Output of a DFT surrogate for materials that may not exist:

[ML-DFT-r2SCAN] a-Co₀.₅₄Nb₀.₂₄Si₀.₁₈P₀.₀₄ (remark: a learned potential made the glass): formation energy = -0.2 eV/atom
[ML-r²SCAN+rVV10] TiN(001) on K-terminated KMgF₃(001) (cubic perovskite structure) (remark: this method failed a lab check): work of separation = 0.3 J/m²
[ML-r²SCAN with HSE06's shift] amorphous Sn82Si11W7 oxide (remark: a learned potential made the glass; this method failed a lab check): estimated Tauc gap = 2.8 eV
[ML-DFT-r2SCAN] CaMg2Ag2Sn2 (space group R-3m), (10-14) surface: surface energy = 0.7 J/m2
[ML-r²SCAN+U+rVV10] Cr₂Ti₅O₁₀ (space group P-1): shear modulus = 80 GPa
[ML-DFT-r2SCAN] P in Ir at 400 K: free energy of segregation to grain boundaries = -1.8 eV
[ML-DFT-r2SCAN] Pb₂Ba₃O₇ (space group Fmm2): static dielectric constant = 25
[ML-DFT-r2SCAN] melt-quenched amorphous Nb₀.₄₆Ti₀.₃₇Ge₀.₁₇O₂.₂₃ (remark: a learned potential made the glass): static dielectric constant = 21
[ML-r²SCAN, quasi-harmonic to first order] NdHfTh₂Sb₂ (space group Immm): mean linear thermal expansion at 300 K by r2SCAN = 9 10⁻⁶/K
[ML-DFT-r2SCAN] Ni₆CrMo (space group P4/mmm), single Mo ↔ Ni site swap, charge: 0: energy to exchange two nearby atoms = 0.8 eV
[an ML model of a dielectric-dependent hybrid with spin–orbit coupling] Ba₀.₅Sr₀.₅Sn₀.₅Ti₀.₅O₃/K₀.₅Ag₀.₅SbO₃ heterojunction, coherently strained to (001)-oriented SrTiO₃ (remark: this method failed a lab check): electron barrier from the first layer into the second = -3.4 eV
[ML-DFT-HSE06] ordered Ba₀.₅Sr₁.₅MgH₆ (space group P1): estimated band gap = 3.6 eV
[ML-r²SCAN+U] CrYNa₂O₄ (space group P-3m1): electron effective mass = 3 m_e
[ML-r²SCAN+rVV10] Tl₃Gd₂CsTe₅ (space group Cmcm) (remark: without LO-TO splitting): highest zone-center phonon = 141 cm-1
[ML-r²SCAN+rVV10] Sr₇La₇TeAu₇Se₂S₂₁ (space group P222): formation energy = -1.8 eV/atom
[ML-r²SCAN+rVV10] melt-quenched amorphous Si₀.₆₂Al₀.₂₃Zr₀.₁₅O₁.₈₈₅ (remark: a learned potential made the glass): Young's modulus = 77 GPa